# A fitted model's guesses

compound  space group  case  theory  surface energy σ [J/m²]
NbB2  P6/mmm  (10-11) surface  ML-r2SCAN  1.79
Cu2Ge3O3  No. 2  (100)-oriented surface  ML-r2SCAN  0.37
SiTe3  No. 155  (02-27)-oriented surface  ML-r2SCAN+rVV10  0.25
Y16ScRh15 intermetallic  No. 225  (100)-oriented surface  ML-r2SCAN  1.58
nickel gallium oxide Ni6Ga2O9  No. 162  (2-1-11)-oriented surface  ML-r2SCAN  1.14
calcium selenide Ca3Se4  No. 12  (101)-oriented surface  ML-r2SCAN  0.38
cadmium vanadium oxide CdVO3  No. 62  (111)-oriented surface  ML-r2SCAN+rVV10  1.01
Ta7ZrO  Immm  (001) surface  ML-r2SCAN  2.26